Machine-learning estimates, not calculations

At the estimated r²SCAN+rVV10 level, F-43m BAs (110) with a Pnnm CrB4 (001) overlayer (remark: this method failed a lab check: work of separation) shows a work of separation (WoS) of 2.95 J/m2.

At the estimated r²SCAN+rVV10 level, P6/mmm VB2(10-12) on Fm-3m Rh(100) shows a work of separation (WoS) of 5.27 J/m2.

At the estimated r²SCAN+rVV10 level, F-43m AlAs (110) with a Fm-3m Au (100) overlayer (remark: this method failed a lab check: work of separation) shows a work of separation (WoS) of 1.53 J/m2.

At the estimated r²SCAN+rVV10 level, Im-3m Na(110) on Fm-3m NaF(100) (remark: this method failed a lab check: work of separation) shows a work of separation (WoS) of 0.2 J/m2.

According to estimated r²SCAN+rVV10, P2/c NiWO4 (120) with a R-3m Ba3V2O8 (0001) overlayer has a work of separation (WoS) of 0.97 J/m2.

According to estimated r²SCAN+rVV10, Na (110) on ZnWO4 (010) (remark: this method failed a lab check: a work of adhesion's change between two substrates) has an interfacial cleavage energy of 0.95 J/m2.

At the estimated r²SCAN+rVV10 level, Cmmm BiTi8O7 (010) with a Pnma HfSi (001) overlayer shows a work of separation (WoS) of 1.94 J/m2.

According to estimated r²SCAN+rVV10, P6_222 NbGe2 (10-10) with a Pm-3n V3Ge (110) overlayer has a work of separation (WoS) of 4.98 J/m2.

At the estimated r²SCAN+rVV10 level, R3m InSe (0001) with a P6/mmm YGa2 (0001) overlayer (remark: this method failed a lab check: work of separation) shows a work of separation (WoS) of 2.53 J/m2.

At the estimated r²SCAN+rVV10 level, R-3m NaHF2 (01-12) with an I4/mmm TiAl3 (001) overlayer (remark: this method failed a lab check: work of separation) shows a work of separation (WoS) of 0.74 J/m2.

At the estimated r²SCAN+rVV10 level, Fm-3m HfN(100) on I-42m Zr3GeO8(001) (remark: this method failed a lab check: work of separation) shows a work of separation (WoS) of 2.57 J/m2.

According to estimated r²SCAN+rVV10, Fd-3m Si (100) with a Fm-3m Ag (100) overlayer (remark: this method failed a lab check: work of separation) has a work of separation (WoS) of 1.96 J/m2.

At the estimated r²SCAN+rVV10 level, R-3m RbLuSe2 (0001) with a R-3c Fe2O3 (0001) overlayer shows a work of separation (WoS) of 0.68 J/m2.

According to estimated r²SCAN+rVV10, I4_1/amd YSi2 (103) with an Im-3m W (110) overlayer has a work of separation (WoS) of 3.63 J/m2.

At the estimated r²SCAN+rVV10 level, P4_2/mnm V8N (100) with a Fm-3m TaN (100) overlayer shows a work of separation (WoS) of 4.24 J/m2.

According to estimated r²SCAN+rVV10, Fm-3m PbS (100) with a P6_3/mmc C (0001) overlayer (remark: this method failed a lab check: work of separation) has a work of separation (WoS) of 0.36 J/m2.